Output of a DFT surrogate for real and hypothetical materials (not calculations).

- Nb-Co compound NbCo$_{5}$ (C2/m): ML-r2SCAN compression modulus 198 GPa
- silver gallium selenide (AgGaSe$_{2}$) (R$\bar{3}$m): ML-r2SCAN compression modulus 71 GPa
- C$_{8}$H$_{18}$Ta$_{2}$O$_{4}$ (P$\bar{1}$): ML-r2SCAN+rVV10 compression modulus 13.2 GPa
- cesium magnesium fluoride (Cs$_{3}$MgF$_{5}$) (P4/mmm): ML-r2SCAN compression modulus 32.8 GPa
- Cu2W3Sb(PO4)6 (P1): ML-r2SCAN+U compression modulus 73 GPa
- calcium iron nickel oxide (Ca$_{2}$Fe$_{6}$NiO$_{12}$) (Cm): ML-r2SCAN+U compression modulus 158 GPa
- Ga$_{2}$Te$_{4}$Pb$_{4}$Se$_{3}$O$_{21}$ (P1): ML-r2SCAN+U+rVV10 compression modulus 47.9 GPa
- AuV$_{7}$GdLa$_{23}$O$_{48}$ (P1): ML-r2SCAN+U compression modulus 125 GPa